Output of a DFT surrogate for materials that may not exist.

Calculations on hexagonal Rb2Si5O9 (space group P63/mmc) with ML-DFT (r2SCAN) yield an electronic part of the relative permittivity (εel) of 2.82.

With ML-DFT (r2SCAN), we obtain for InCoCuGe4P7 (space group P63) an electronic part of the relative permittivity (εel) of 17.3.